Surrogate-model predictions

surrogate HSE06 gives Se on N's site next to interstitial N in wurtzite GaN (space group P63mc) (remark: shallow levels aren't counted) a transition level below conduction band (+4/+2) of 3.14 eV.